Approximate values from a learned model for real and hypothetical materials (not simulated directly):

ML-r²SCAN with HSE06 band edges gives Ca on N's site in Ca6FeN5 in P63/mcm (remark: further charges may be stable) a transition level above valence band (0/-1) of 1.6 eV.
ML-r²SCAN, quasi-harmonic to first order predicts that C18H24CdN10O6 in P-1 has a mean linear thermal expansion at 300 K by r2SCAN of 22 10⁻⁶/K.
ML-DFT-HSE06 gives K$_2$RuBr$_5$F in I4mm a predicted band gap of 1.7 eV.
ML-DFT-r2SCAN predicts that HfO$_2$(100) in I4$_1$/amd has an adsorption energy of COOH by r2SCAN of 0.4 eV.
ML-DFT-r2SCAN predicts that HfPt2Cu in I4/mmm has a shear modulus of 87 GPa.
ML-DFT-PBEsol gives AgBi$_2$TaO$_6$(10-2) in P2$_1$/c a surface energy of 0.6 J/m².
ML-DFT-r2SCAN gives Cd$_2$SrO$_3$ in Cmc2$_1$ (absolute temperature 300 K) an isotopically pure lattice thermal conductivity of 5 W/(m K).
ML-DFT-r2SCAN gives Mn$_7$Co(411) in Im-3m a work function of 3.8 eV.
ML-DFT-r2SCAN predicts that Ca4SeS3 in P2/c (at 300 K) has an isotopically pure lattice thermal conductivity of 10 W/(m K).
ML-r²SCANh gives Na$_2$Ti$_6$O$_{13}$ in C2/m an electronic permittivity of 4.4.
ML-r²SCAN+rVV10 gives Ga$_2$S$_5$(310) in I4/m a surface energy of 0.3 J/m².
ML-r²SCAN+rVV10 gives SrHf2Sn9Pd3 in Cmcm a shear modulus of 36 GPa.
ML-HSE06 + spin-orbit coupling gives the Cd$_{0.25}$Mg$_{0.75}$S$_{0.375}$Se$_{0.3125}$Te$_{0.3125}$/AlGaSb (Al content 56.25%) interface, strained to GaSb (001) (remark: this method failed a lab check) an electron barrier from the first layer into the second of 0.4 eV.
ML-DFT-r2SCAN predicts that Sr$_2$Au$_3$In$_5$ in Cmc2$_1$ has a predicted band gap of 0.0 eV.
ML-DFT-r2SCAN predicts that a neutral S vacancy in Mn5Sc2S8 in I-4m2 (S-rich) has a formation energy of 4.0 eV.
ML-r²SCAN, quasi-harmonic to first order gives Hf4BTe3 in Pm-3m a mean linear thermal expansion at 300 K by r2SCAN of 10 10⁻⁶/K.